{"formula": "tetragonal LiAl3As2Te2", "sg": "P-4m2", "case": "Te on the Al site", "xc": "ML-HSE06", "remark": "further charges may be stable", "charge-state transition level (+1/0) referenced to the VBM [eV]": 0.76}
{"formula": "orthorhombic Ba3MoN4", "sg": "Pmn21", "case": "N interstitial", "xc": "ML-HSE06", "remark": "further charges may be stable", "charge-state transition level (+1/0) referenced to the VBM [eV]": 0.75}
{"formula": "triclinic Cu2WO4", "sg": "P-1", "case": "Cu interstitial", "xc": "ML-HSE06", "remark": "further charges may be stable", "charge-state transition level (+1/0) referenced to the VBM [eV]": 1.61}
{"formula": "CsNaTe", "sg": "I-42m", "case": "interstitial Na", "xc": "ML-DD-RSH-CAM", "remark": "further charges may be stable", "charge-state transition level (+1/0) referenced to the VBM [eV]": 3.75}